# Approximate values from a learned model for materials that may not exist (not simulated directly)

Calculations on Pnma LaCrO3(100) on C2/c Bi2Se3O10(110) with ML-r²SCAN+rVV10 with HSE06 band edges yield a hole barrier from LaCrO3 into Bi2Se3O10 of 1.6 eV.
Calculations on the rhombohedral SrCN2 (01-12)/orthorhombic Rb2Se3 (010) interface with ML-r²SCAN+rVV10 with HSE06 band edges yield a hole barrier from SrCN2 into Rb2Se3 of -0.7 eV.
Calculations on the tetragonal MgSiAs2 (001)/orthorhombic PtGeSe (010) interface with ML-r²SCAN+rVV10 with HSE06 band edges yield a hole barrier from MgSiAs2 into PtGeSe of -0.1 eV.
With ML-r²SCAN+rVV10 with HSE06 band edges, we obtain for the cubic Rb2TeCl6 (100)/ZrO2 (010) [Pbca] interface a hole barrier from Rb2TeCl6 into ZrO2 of 0.2 eV.
Calculations on the tetragonal XeIF7 (110)/cubic LaN (100) interface with ML-r²SCAN+rVV10 with HSE06 band edges yield a hole barrier from XeIF7 into LaN of -2.6 eV.
With ML-r²SCAN+rVV10 with HSE06 band edges, we obtain for R-3m RbLaSe2(10-11) on Pm-3m BaSnO3(110) a hole barrier from RbLaSe2 into BaSnO3 of 2.1 eV.
With ML-r²SCAN+rVV10 with HSE06 band edges, we obtain for Fm-3m CaSe(100) on I4/mmm Ba2ZnN2(110), fit 2 a hole barrier from CaSe into Ba2ZnN2 of -0.3 eV.
Calculations on the rock-salt LiI (100)/orthorhombic Sr2Ta2O7 (010) interface, coincidence cell 2 with ML-r²SCAN+rVV10 with HSE06 band edges yield a hole barrier from LiI into Sr2Ta2O7 of 2.1 eV.
With ML-r²SCAN+rVV10 with HSE06 band edges, we obtain for the hexagonal Si3N4 (0001)/cubic CsPbF3 (100) interface a hole barrier from Si3N4 into CsPbF3 of -0.5 eV.
Calculations on the tetragonal NaMgAs (001)/fluorite CaF2 (111) interface, coincidence cell 2 with ML-r²SCAN+rVV10 with HSE06 band edges yield a hole barrier from NaMgAs into CaF2 of 6.3 eV.
With ML-r²SCAN+rVV10 with HSE06 band edges, we obtain for the cubic Rb2Se (111)/monoclinic TaS3 (001) interface a hole barrier from Rb2Se into TaS3 of 0.5 eV.
With ML-r²SCAN+rVV10 with HSE06 band edges, we obtain for the zinc-blende ZnTe (110)/orthorhombic Sr3P4 (010) interface a hole barrier from ZnTe into Sr3P4 of -0.3 eV.
With ML-r²SCAN+rVV10 with HSE06 band edges, we obtain for the cubic Na2S (111)/cubic InP (111)A interface, coincidence cell 3 a hole barrier from Na2S into InP of -1.8 eV.
With ML-r²SCAN+rVV10 with HSE06 band edges, we obtain for the trigonal MgI2 (0001)/tetragonal BaTiO3 (100) interface a hole barrier from MgI2 into BaTiO3 of 0.4 eV.
Calculations on the cubic NaF (100)/monoclinic Ba3As14 (010) interface with ML-r²SCAN+rVV10 with HSE06 band edges yield a hole barrier from NaF into Ba3As14 of -3.9 eV.
With ML-r²SCAN+rVV10 with HSE06 band edges, we obtain for the tetragonal WO3 (001)/cubic AlP (110) interface a hole barrier from WO3 into AlP of -1.9 eV.
Calculations on the cubic Lu2O3 (110)/rhombohedral Ba2NF (0001) interface with ML-r²SCAN+rVV10 with HSE06 band edges yield a hole barrier from Lu2O3 into Ba2NF of -3.0 eV.
With ML-r²SCAN+rVV10 with HSE06 band edges, we obtain for Pnma YF3(010) on I-42m Cu2ZnGeS4(001) a hole barrier from YF3 into Cu2ZnGeS4 of -5.8 eV.
With ML-r²SCAN+rVV10 with HSE06 band edges, we obtain for Fddd SrN6(113) on Pm-3m CsPbCl3(110) a hole barrier from SrN6 into CsPbCl3 of -1.5 eV.
Calculations on the cubic InSb (100)/tetragonal CdSnP2 (101) interface with ML-r²SCAN+rVV10 with HSE06 band edges yield a hole barrier from InSb into CdSnP2 of 0.7 eV.
With ML-r²SCAN+rVV10 with HSE06 band edges, we obtain for the tetragonal ZnSiAs2 (110)/rhombohedral NaErS2 (10-14) interface (remark: 4f levels left out) a hole barrier from ZnSiAs2 into NaErS2 of 1.7 eV.
Calculations on the tetragonal Si3Ge (112) [diamond structure (110)]/triclinic HfZrO4 (001) [baddeleyite (001)] interface with ML-r²SCAN+rVV10 with HSE06 band edges yield a hole barrier from Si3Ge into HfZrO4 of 3.9 eV.
Calculations on the cubic InP (110)/tetragonal BiOF (001) interface with ML-r²SCAN+rVV10 with HSE06 band edges yield a hole barrier from InP into BiOF of 2.8 eV.
Calculations on P4/nmm BaZrN2(001) on F-43m BN(110) with ML-r²SCAN+rVV10 with HSE06 band edges yield a hole barrier from BaZrN2 into BN of 3.8 eV.